| compound | symmetry | case | theory | remark | formation energy with the Fermi level at midgap [eV] |
|---|---|---|---|---|---|
| Sc<sub>2</sub>O<sub>3</sub> | Pbcn, No. 60 | Mg at the Sc position, in the growth that favours it most | ML-r2SCAN with HSE06 band edges | further charges may be stable | -0.13 |